Estimates for ideal, clean interfaces

When the Ca(111)–Ta-terminated Ta2B(001) interface is calculated with estimated r2SCAN+rVV10 (remark: this method has passed no lab check, and failed one on pairs that react), the interfacial work of separation is 2.17 J m-2.